Surrogate-model predictions

ML-estimated r2SCAN+rVV10 gives rhombohedral NaTmS$_2$(10$\bar{1}$4) on a tetragonal CuGaS$_2$(110) substrate an interfacial work of separation of 0.69 J/m^2.
ML-estimated r2SCAN+rVV10 gives cubic PtSn$_2$(110) on a trigonal HfSe$_2$(0001) substrate (remark: this method failed a lab check: work of separation) an interfacial work of separation of 0.37 J/m^2.
ML-estimated r2SCAN+rVV10 predicts that rhombohedral Ti$_5$Al$_2$C$_3$(0001) on a cubic TiRe(100) substrate has an interfacial work of separation of 5.11 J/m^2.
ML-estimated r2SCAN+rVV10 predicts that Pnma YScO3(001) on P-4m2 InGaSb2(100) [zincblende (110)] has an interfacial work of separation of 0.76 J/m^2.